Estimates for ideal, clean interfaces

P4/mmm PdHg(101)/P63/mmc Lu(10-10) stack | ML-estimated r2SCAN+rVV10 | work of separation 3.23 J/m²
Fm-3m TaN(100) on P4/mmm NbRu(101) | ML-estimated r2SCAN+rVV10 | work of separation 4.1 J/m²
P63/mmc VP(10-10)/Cmcm TaB(010) stack | ML-estimated r2SCAN+rVV10 | work of separation 4.75 J/m²
Pm-3m HfRu(110) on Pm-3m Ti3AlC(100) | ML-estimated r2SCAN+rVV10 | work of separation 3.71 J/m²
Fm-3m Al(111) on P6/mmm YCu5(0001) | ML-estimated r2SCAN+rVV10 | work of separation 3.35 J/m²
P4/nmm SnO(001) on R-3m NaHoS2(10-14) | ML-estimated r2SCAN+rVV10 | work of separation 0.44 J/m²
P4/mmm FePd(001) on Amm2 BaTiO3(100) | ML-estimated r2SCAN+rVV10 (remark: this method failed a lab check: work of separation) | work of separation 2.68 J/m²
P6/mmm LaZn5(0001)/P4/nmm BiOCl(001) stack | ML-estimated r2SCAN+rVV10 (remark: this method failed a lab check: work of separation) | work of separation 0.5 J/m²